These calculated values have been blurred a little, so none is exact.

Note that the approximate dielectric-dependent hybrid + spin-orbit coupling conduction band discontinuity ΔE_c (positive if higher in β-Al1.5In0.5O3) for β-Al1.25In0.25Ga0.5O3/β-Al1.5In0.5O3, pseudomorphic on β-Al1.5In0.5O3(−201) is about 0.09 eV.
Checked the approximate HSE06 + spin-orbit coupling conduction band discontinuity ΔE_c (positive if higher in Al0.9375Ga0.0625As0.5625P0.4375) for GaAs/Al0.9375Ga0.0625As0.5625P0.4375, pseudomorphic on GaAs(001) and got -0.16 eV.
The approximate HSE06 + spin-orbit coupling value of the conduction band discontinuity ΔE_c (positive if higher in In0.6875Al0.1875Ga0.125As) for AlAs0.375Sb0.625/In0.6875Al0.1875Ga0.125As, pseudomorphic on GaAs0.1875Sb0.8125(001) is about -0.8 eV.
The approximate HSE06 + spin-orbit coupling value of the conduction band discontinuity ΔE_c (positive if higher in In0.1875Al0.5625Ga0.25P) for AlAs/In0.1875Al0.5625Ga0.25P on GaAs(001) is -0.19 eV.
Approximate dielectric-dependent hybrid + spin-orbit coupling predicts the conduction band discontinuity ΔE_c (positive if higher in LaScO3) for Sr0.5Pb0.5ZrO3/LaScO3, pseudomorphic on Sr0.5Pb0.5ZrO3(001) (remark: this method failed a lab check: barrier for electrons) to be about 1.20 eV.
This section concerns GaSb/GaAs0.125Sb0.875 on GaSb(001), whose conduction band discontinuity ΔE_c (positive if higher in GaAs0.125Sb0.875) in approximate HSE06 + spin-orbit coupling is about -0.22 eV.
The approximate HSE06 + spin-orbit coupling number for the conduction band discontinuity ΔE_c (positive if higher in Al0.5Ga0.5As0.5625Sb0.4375) of InP/Al0.5Ga0.5As0.5625Sb0.4375, pseudomorphic on InP(001) is 0.70 eV.
Turning to In0.375Ga0.625As/InP, pseudomorphic on InP(001), the approximate HSE06 + spin-orbit coupling conduction band discontinuity ΔE_c (positive if higher in InP) amounts to 0.3 eV.
Checked the approximate HSE06 + spin-orbit coupling conduction band discontinuity ΔE_c (positive if higher in InAs) for In0.8125Al0.1875As0.6875P0.3125/InAs on InAs(001) and got -0.34 eV.
For reference, the approximate HSE06 + spin-orbit coupling conduction band discontinuity ΔE_c (positive if higher in In0.375Al0.625As) for In0.5625Al0.1875Ga0.25As/In0.375Al0.625As, pseudomorphic on InP(001) is 0.8 eV.
Approximate HSE06 + spin-orbit coupling predicts the conduction band discontinuity ΔE_c (positive if higher in Zn0.4375Cd0.5625Se) for MgS0.1875Se0.8125/Zn0.4375Cd0.5625Se on InP(001) to be -1.0 eV.
The conduction band discontinuity ΔE_c (positive if higher in Hg0.4375Mg0.5625Se) for Hg0.625Zn0.375Se/Hg0.4375Mg0.5625Se, pseudomorphic on InP(001), according to approximate HSE06 + spin-orbit coupling, is 0.47 eV.
Result for In0.625Al0.375P/Al0.1875Ga0.8125As0.875P0.125 on GaAs(001), approximate HSE06 + spin-orbit coupling level, conduction band discontinuity ΔE_c (positive if higher in Al0.1875Ga0.8125As0.875P0.125): about -0.3 eV.
When In0.125Ga0.875As/AlAs0.4375P0.5625 on GaAs(001) is treated with approximate HSE06 + spin-orbit coupling, the conduction band discontinuity ΔE_c (positive if higher in AlAs0.4375P0.5625) is 0.3 eV.
In approximate HSE06 + spin-orbit coupling, the conduction band discontinuity ΔE_c (positive if higher in Al0.625Ga0.375As) associated with AlAs/Al0.625Ga0.375As, pseudomorphic on GaAs(001) is about 0.18 eV.
For InAs0.75Sb0.25/Al0.5625Ga0.4375Sb, pseudomorphic on GaSb(001), approximate HSE06 + spin-orbit coupling gives the conduction band discontinuity ΔE_c (positive if higher in Al0.5625Ga0.4375Sb) as 1.25 eV.
